These calculated values have been blurred a little, so none is exact

| formula | system | method | binding energy (positive if they attract) (between neutral defects) [eV] |
|---|---|---|---|
| 4H-SiC | nearest-neighbour configuration of an interstitial C atom and a single B atom replacing Si | approximate HSE06 | 4.83 |